tetragonal Fr2Li2TiSe4 [P42/mcm]; ML-r²SCAN+rVV10; hole eff. mass: 1.27 mₑ
rhombohedral KMgBiCl6 [R-3c]; ML-r2SCAN; hole eff. mass: 10.5 mₑ
cubic Cs4SnTe4 [P-43n]; ML-r²SCAN+rVV10; hole eff. mass: 4.0 mₑ
LaSn2SbTe6Au2 [P21/m]; ML-r²SCAN+rVV10; hole eff. mass: 0.45 mₑ
HfIn2ZrF8 [P21/c]; ML-r²SCAN+U+rVV10; hole eff. mass: 1.43 mₑ
orthorhombic CdBeTe2 [Pna21]; ML-r²SCAN+rVV10; hole eff. mass: 0.61 mₑ
TiVO4 [P21/c]; ML-r²SCAN+U; hole eff. mass: 4.2 mₑ
monoclinic C10H4N2S4 [P21/c]; ML-r²SCAN+rVV10; hole eff. mass: 4.6 mₑ
monoclinic ordered CeMg1.2Zn1.8Ni3O8 [P21]; ML-r²SCAN+U; hole eff. mass: 4.1 mₑ
rhombohedral CaCsF6 [R-3]; ML-r2SCAN; hole eff. mass: 16.2 mₑ
Ta3V6Co5Te3O36 [P1]; ML-r²SCAN+U; hole eff. mass: 12.3 mₑ
monoclinic CaHf2O5 [C2]; ML-r2SCAN; hole eff. mass: 2.80 mₑ
rhombohedral Na3Y3PaS8 [R-3m]; ML-r2SCAN; hole eff. mass: 24.0 mₑ
triclinic Mn7VSi16O40 [P1]; ML-r²SCAN+U; hole eff. mass: 28.6 mₑ
tetragonal ordered Cs0.5K1.5S [P-4m2]; ML-r²SCAN+rVV10; hole eff. mass: 4.1 mₑ
trigonal CaMg2S3 [P-3m1]; ML-r2SCAN; hole eff. mass: 0.95 mₑ
SrMgTi2Ge2O10 [P21]; ML-r2SCAN; hole eff. mass: 4.8 mₑ
Be2SeTe [P63mc]; ML-HSE06 with spin-orbit coupling where it matters, averaged at 300 K, over all directions; ⟨m_h*⟩ (HSE06): 0.47 mₑ
BaMg2ZnS4 [R-3m]; ML-r2SCAN; hole eff. mass: 1.00 mₑ
monoclinic lithium yttrium polyphosphate [C2/c]; ML-r2SCAN; hole eff. mass: 14.5 mₑ
triclinic K6CaNbAsO12 [P1]; ML-r2SCAN; hole eff. mass: 20.3 mₑ
monoclinic ZnFeOF3 [P21/m]; ML-r²SCAN+U; hole eff. mass: 5.2 mₑ
trigonal Na2HfTeO6 [P3m1]; ML-r2SCAN; hole eff. mass: 4.2 mₑ
trigonal chromium potassium sulfate [P-3]; ML-r²SCAN+U; hole eff. mass: 10.4 mₑ
rhombohedral PbHgI2 [R3m]; ML-r²SCAN+rVV10; hole eff. mass: 0.70 mₑ
triclinic Gd4Hf3NiO14 [P-1]; ML-r2SCAN; hole eff. mass: 2.76 mₑ
rhombohedral Bi3YS6 [R-3]; ML-r²SCAN+rVV10; hole eff. mass: 1.52 mₑ
InSbSe [P3m1]; ML-r²SCAN+rVV10; hole eff. mass: 0.35 mₑ
orthorhombic SrCuPt2O6 [Cmmm]; ML-r²SCAN+U; hole eff. mass: 2.23 mₑ
monoclinic Cr3Si4O12 [C2]; ML-r²SCAN+U; hole eff. mass: 17.5 mₑ
C14H10BrNO3S [P-1]; ML-r²SCAN+rVV10; hole eff. mass: 8.7 mₑ
(NF3)2·HF [C2]; ML-r²SCAN+rVV10; hole eff. mass: 17.1 mₑ